Crystal  Functional  Remark  Estimated Tauc bandgap E<sub>g</sub> [eV]
amorphous Se<sub>0.6</sub>As<sub>0.21</sub>Sb<sub>0.19</sub>  ML-r2SCAN with HSE06's shift  a learned potential made the glass; this method failed a lab check  1.45
amorphous La67Zr33 oxide  ML-r2SCAN with HSE06's shift  a learned potential made the glass; this method failed a lab check  5.14
amorphous Zr56Hf29Si15 oxynitride with 38% N  ML-r2SCAN with HSE06's shift  a learned potential made the glass; this method failed a lab check  3.43
amorphous Ti53Co47 oxide  ML-r2SCAN with HSE06's shift  a learned potential made the glass; this method failed a lab check  3.84
amorphous Ga<sub>0.65</sub>Ba<sub>0.35</sub>O<sub>1.33</sub>  ML-r2SCAN with HSE06's shift  a learned potential made the glass; this method failed a lab check  3.91
amorphous silicon aluminum oxynitride (Si<sub>0.8</sub>Al<sub>0.2</sub>O<sub>0.535</sub>N<sub>0.91</sub>)  ML-r2SCAN with HSE06's shift  a learned potential made the glass; this method failed a lab check  5.00
amorphous Hf28As26Te37Se9  ML-r2SCAN with HSE06's shift  a learned potential made the glass; this method failed a lab check  1.37
amorphous Ti67Si33 oxide  ML-r2SCAN with HSE06's shift  a learned potential made the glass; this method failed a lab check  4.29
amorphous Zr<sub>0.63</sub>Hf<sub>0.29</sub>Y<sub>0.08</sub>O<sub>1.96</sub>  ML-r2SCAN with HSE06's shift  a learned potential made the glass; this method failed a lab check  5.17
amorphous In14Nb86  ML-r2SCAN with HSE06's shift  a learned potential made the glass; this method failed a lab check  2.67
amorphous Se<sub>0.66</sub>As<sub>0.34</sub>  ML-r2SCAN with HSE06's shift  a learned potential made the glass; this method failed a lab check  1.56
amorphous silicon phosphorus oxynitride (Si<sub>0.68</sub>P<sub>0.32</sub>O<sub>1.598</sub>N<sub>0.375</sub>)  ML-r2SCAN with HSE06's shift  a learned potential made the glass; this method failed a lab check  6.06